# Values estimated by a neural network for known or invented materials (not simulated directly)

Within ML-r2SCAN+rVV10, YPO4(110) (I41/amd) with a Ba3MgNb2O9(0001) (P-3m1) overlayer is found to have a minimum distance across the interface d_min of 2.11 Å.
Within ML-r2SCAN+rVV10, PbTe(111) (Fm-3m) with a Ti5Si3(10-11) (P63/mcm) overlayer, coincidence cell 3 is found to have a minimum distance across the interface d_min of 2.66 Å.
Within ML-r2SCAN+rVV10, SrF2(110) (Fm-3m) with a Cu2SnTe3(010) (Imm2) overlayer, coincidence cell 2 is found to have a minimum distance across the interface d_min of 2.19 Å.
Within ML-r2SCAN+rVV10, LaPb3(111) (Pm-3m) with a WP2(111) (Cmc21) overlayer is found to have a minimum distance across the interface d_min of 2.70 Å.
Within ML-r2SCAN+rVV10, P6/mmm ScB2(10-11) on F-43m InSb(111)A is found to have a minimum distance across the interface d_min of 2.34 Å.
Within ML-r2SCAN+rVV10, TaP(001) (I41md) with a KBr(100) (Fm-3m) overlayer is found to have a minimum distance across the interface d_min of 2.81 Å.
Within ML-r2SCAN+rVV10, WSe2(0001) (P63/mmc) with a TaVO5(010) (Pnma) overlayer, coincidence cell 2 is found to have a minimum distance across the interface d_min of 2.97 Å.
Within ML-r2SCAN+rVV10, ZnIn2Te4(100) (I-4) with a LaOBr(001) (P4/nmm) overlayer is found to have a minimum distance across the interface d_min of 3.65 Å.
Within ML-r2SCAN+rVV10, Ag3PS4(010) (Pmn21) with a Nb3Te(111) (Pm-3n) overlayer is found to have a minimum distance across the interface d_min of 2.42 Å.
Within ML-r2SCAN+rVV10, Ta2Se(001) (P4/nmm) with a Mg(0001) (P63/mmc) overlayer, coincidence cell 2 is found to have a minimum distance across the interface d_min of 2.81 Å.
Pnma CaTiO3(001) on F-43m ZnS(110) was studied in ML-r2SCAN+rVV10, where its minimum distance across the interface d_min equals 2.03 Å.
Cu(100) (Fm-3m) with a ScAs(100) (Fm-3m) overlayer, coincidence cell 2 was studied in ML-r2SCAN+rVV10, where its minimum distance across the interface d_min equals 2.42 Å.
Within ML-r2SCAN+rVV10, V3Sn(111) (Pm-3n) with a TaBO4(110) (I41/amd) overlayer is found to have a minimum distance across the interface d_min of 1.84 Å.
HfRu(110) (Pm-3m) with a VH2(111) (Fm-3m) overlayer was studied in ML-r2SCAN+rVV10, where its minimum distance across the interface d_min equals 1.91 Å.
P42/mnm SnO2(100) on P4/nmm Bi2OS2(001) was studied in ML-r2SCAN+rVV10, where its minimum distance across the interface d_min equals 2.70 Å.
NaYS2(0001) (R-3m) with an YSi2(10-10) (P6/mmm) overlayer, coincidence cell 2 was studied in ML-r2SCAN+rVV10, where its minimum distance across the interface d_min equals 2.93 Å.
TbMg(100) (Pm-3m) with an AlInN2(110) (Pmc21) [wurtzite (10-10)] overlayer was studied in ML-r2SCAN+rVV10, where its minimum distance across the interface d_min equals 2.22 Å.
Within ML-r2SCAN+rVV10, CdF2(111) (Fm-3m) with a ZnS(0001)B (P63mc) [4H polytype] overlayer, coincidence cell 2 is found to have a minimum distance across the interface d_min of 2.01 Å.
Within ML-r2SCAN+rVV10, CuInSe2(101) (I-42d) with a GeSb2Te4(0001) (R-3m) overlayer is found to have a minimum distance across the interface d_min of 2.86 Å.
Cu(110) (Fm-3m) with a Mg2GeO4(111) (Fd-3m) overlayer, coincidence cell 2 was studied in ML-r2SCAN+rVV10, where its minimum distance across the interface d_min equals 1.94 Å.
Within ML-r2SCAN+rVV10, Ge(100) (Fd-3m) with a ScPt(110) (Pm-3m) overlayer is found to have a minimum distance across the interface d_min of 2.53 Å.
Within ML-r2SCAN+rVV10, In(101) (I4/mmm) with a RuSi(100) (P213) overlayer is found to have a minimum distance across the interface d_min of 2.67 Å.
Ca4Sb2O(001) (I4/mmm) with a ScPd3(110) (Pm-3m) overlayer was studied in ML-r2SCAN+rVV10, where its minimum distance across the interface d_min equals 2.68 Å.
Pm-3m LiTl(100) on P63mc AlN(11-20) was studied in ML-r2SCAN+rVV10, where its minimum distance across the interface d_min equals 1.97 Å.